A fitted model's guesses for possibly hypothetical materials.

ML-HSE06 with spin–orbit coupling run on AlAsSb (Sb fraction 0.25)/GaSb heterojunction grown on InAs0.8125P0.1875(110) (remark: this method failed a lab check) finished: electron barrier from the first layer into the second = 0.11 eV
ML-r²SCAN with HSE06 band edges run on YNbO4 (space group #88), chromium-for-niobium substitution (Cr_Nb) (remark: further charges may be stable) finished: transition level above valence band (0/-1) = 2.83 eV
ML-r2SCAN meta-GGA run on TiRu4Sn3 (space group #204) finished: estimated band gap = 0.00 eV
ML-r²SCAN+rVV10 with HSE06 band edges run on F-43m CuBr (110) deposited on I-42d ZnSnP2 (110) finished: valence offset (film less substrate) = -0.19 eV
ML-r²SCAN with HSE06 band edges run on YB12 on ZnS(001) (remark: this method failed a lab check) finished: electron barrier = 0.91 eV
ML-r²SCAN+rVV10 run on Tl(0001) on RuO2(101) (rutile structure) (remark: this method failed a lab check) finished: work of separation = 1.23 J/m²
ML-r²SCAN+D3 run on a-Ga18Te82 (remark: a learned potential made the glass) finished: formation energy = -0.05 eV/atom
ML-r²SCAN+rVV10 run on amorphous P41Te59 (remark: a learned potential made the glass) finished: Young's modulus = 20.7 GPa